{"compound": "amorphous Y2O3-ZrO2-Al2O3 (29.6 mol% Y2O3 and 11.3 mol% Al2O3, balance ZrO2)", "method": "ML-r2SCAN+rVV10", "remark": "a learned potential made the glass", "formation energy relative to the pure elements [eV atom⁻¹]": -3.70}
{"compound": "amorphous Hf0.79Sc0.21O1.895", "method": "ML-r2SCAN+rVV10", "remark": "a learned potential made the glass", "formation energy relative to the pure elements [eV atom⁻¹]": -3.76}